Formula, Functional, Remark, Density [g cm⁻³]
amorphous Si50Zr36Y14 oxide, ML-r2SCAN+rVV10, a learned potential made the glass, 3.82
glassy Sn₁₅Ge₁₀Sb₃₀Se₄₅ (at.%), ML-r2SCAN+rVV10, a learned potential made the glass, 5.48
glassy Al₀.₇₈Hf₀.₂₂O₁.₀₅₄N₀.₃₇, ML-r2SCAN+rVV10, a learned potential made the glass, 4.99
glassy Hf₀.₆₉La₀.₃₁O₀.₇₃₈N₀.₇₃₈, ML-r2SCAN+rVV10, a learned potential made the glass, 8.62
amorphous Hf52Si29Al19 oxide, ML-r2SCAN+rVV10, a learned potential made the glass, 6.27
glassy Te₀.₅₇La₀.₃₇Al₀.₀₆O₀.₈₇₄N₀.₆₀₇, ML-r2SCAN+rVV10, a learned potential made the glass, 5.61
glassy Al₀.₆₈B₀.₃₂O₀.₃₅₈N₀.₇₆₁, ML-r2SCAN+rVV10, a learned potential made the glass, 2.87
amorphous Zr47Si19La17Ni17 oxide, ML-r2SCAN+rVV10, a learned potential made the glass, 5.10
amorphous Mg45Hf44Zr11 oxynitride with 17% N, ML-r2SCAN+rVV10, a learned potential made the glass, 6.80
amorphous Ni50La50 oxynitride with 30% N, ML-r2SCAN+rVV10, a learned potential made the glass, 6.17
glassy Zr₀.₉Ca₀.₀₅Si₀.₀₅O₁.₇₈N₀.₁₁₄, ML-r2SCAN+rVV10, a learned potential made the glass, 5.24
amorphous Zr79La21 oxide, ML-r2SCAN+rVV10, a learned potential made the glass, 5.67
amorphous Hf51Sc21Al15La13 oxide, ML-r2SCAN+rVV10, a learned potential made the glass, 7.20
glassy (In₂O₃)₀.₃₇₆(SnO₂)₀.₅₈₂(La₂O₃)₀.₀₄₃, ML-r2SCAN+rVV10, a learned potential made the glass, 6.72
amorphous W48Zr43Ta9 oxide, ML-r2SCAN+rVV10, a learned potential made the glass, 5.75
glassy (TiO₂)₀.₉₃(Ta₂O₅)₀.₀₇, ML-r2SCAN+rVV10, a learned potential made the glass, 4.61
glassy (HfO₂)₀.₇₁₈(La₂O₃)₀.₁₇₆(SiO₂)₀.₁₀₆, ML-r2SCAN+rVV10, a learned potential made the glass, 7.80
amorphous Sn38Ir28Al20Ga14 oxide, ML-r2SCAN+rVV10, a learned potential made the glass, 6.38
glassy Si₀.₉₁Ca₀.₀₉O₁.₄₈₆N₀.₂₈₃, ML-r2SCAN+rVV10, a learned potential made the glass, 2.47
glassy (SiO₂)₀.₅₁₅(Y₂O₃)₀.₁₇(HfO₂)₀.₃₁₆, ML-r2SCAN+rVV10, a learned potential made the glass, 5.11
melt-quenched amorphous Co₅₉Zn₂₇Zr₉Si₅ (at.%), ML-r²SCAN, a learned potential made the glass, 8.13
melt-quenched amorphous Ga₆₁La₃₄As₅ (at.%), ML-r2SCAN+rVV10, a learned potential made the glass, 6.21
glassy Hf₀.₈₅Si₀.₁₁Al₀.₀₄O₀.₇₉₂N₀.₇₉₂, ML-r2SCAN+rVV10, a learned potential made the glass, 9.22
amorphous Co67B13Lu20, ML-r²SCAN, a learned potential made the glass, 9.80
glassy MgO₀.₇₂₇N₀.₁₈₂, ML-r2SCAN+rVV10, a learned potential made the glass, 2.81
glassy Hf₁₆Te₄₂S₄₂ (at.%), ML-r2SCAN+rVV10, a learned potential made the glass, 5.34
amorphous Al89Ba11 oxide, ML-r2SCAN+rVV10, a learned potential made the glass, 3.45
melt-quenched amorphous Fe₇₉Ni₉B₁₂ (at.%), ML-r²SCAN, a learned potential made the glass, 7.58
glassy Si₀.₈₇Al₀.₁₃O₀.₁₃₃N₁.₂₀₁, ML-r2SCAN+rVV10, a learned potential made the glass, 3.02
glassy Ge₁₀Te₈₃Se₇ (at.%), ML-r2SCAN+rVV10, a learned potential made the glass, 5.51
glassy (ZnO)₀.₄₈₃(SiO₂)₀.₃₉₃(Ta₂O₅)₀.₁₂₄, ML-r2SCAN+rVV10, a learned potential made the glass, 5.03
glassy La₀.₄₄Si₀.₄₃Al₀.₁₃O₀.₆₈₆N₀.₆₈₆, ML-r2SCAN+rVV10, a learned potential made the glass, 4.80